{"formula": "NdGa2(10-12) on top of cubic CdS(110), fit 2", "xc": "ML-r²SCAN+rVV10 with HSE06 band edges", "remark": "this method failed a lab check; 4f levels left out", "electron injection barrier [eV]": 0.0}
{"formula": "PrCd(110) on top of GaSb(100)", "xc": "ML-r²SCAN+rVV10 with HSE06 band edges", "remark": "this method failed a lab check; 4f levels left out", "electron injection barrier [eV]": 0.4}
{"formula": "CuZn(110)/TaN-terminated Ta2N(−12−11) interface", "xc": "ML-r²SCAN+rVV10", "remark": "this method failed a lab check", "work of interfacial separation per unit area [J/m^2]": 3.1}
{"formula": "Bi2CuInO6", "sg": "P1", "case": "Ge on Bi's site", "xc": "ML-r²SCAN+rVV10 with HSE06 band edges", "remark": "further charges may be stable", "(1−/0) charge transition level above the VBM [eV]": 1.2}
{"formula": "amorphous Sb21As27Se41S11", "xc": "ML-r²SCAN+D3", "remark": "a learned potential made the glass", "estimated band gap excluding tail states [eV]": 1.6}
{"formula": "Ta7Mn7CuS30O7", "sg": "#2", "xc": "ML-r²SCAN+U", "electron effective mass m* [mₑ]": 4}
{"formula": "Si14Te62S24 glass", "xc": "ML-r²SCAN+rVV10", "remark": "a learned potential made the glass", "mass density [g/cm3]": 4.5}
{"formula": "BaAg2Bi2(103) surface", "sg": "#129", "xc": "ML-r²SCAN+rVV10", "E_vac − E_F [eV]": 3.9}
{"formula": "ZrSiS–HfSe2 monolayer interface", "xc": "ML-r²SCAN+rVV10 with HSE06 band edges", "remark": "this method failed a lab check", "electron injection barrier [eV]": 0.3}
{"formula": "Sb(0001)/GaPO4(01−12) interface", "xc": "ML-r²SCAN+rVV10 with HSE06 band edges", "electron injection barrier [eV]": 2.2}
{"formula": "Mn2In5Sb2Pt5", "sg": "#174", "xc": "ML-r2SCAN", "estimated VBM–CBM gap [eV]": 0.0}
{"formula": "In0.4375Ga0.5625As0.5625P0.4375/Si1−xGex (x = 0.875) heterostructure, pseudomorphic on GaAs(001)", "xc": "ML-HSE06+SOC", "remark": "this method failed a lab check", "valence band offset of In0.4375Ga0.5625As0.5625P0.4375 with respect to Si0.125Ge0.875 [eV]": -0.5}